Rough figures, taken from calculations and perturbed at random

Al replacing a B atom paired with C on the B site in bulk hexagonal BN was studied in approximate HSE06, where its pair binding energy at total charge -1 equals 0.81 eV.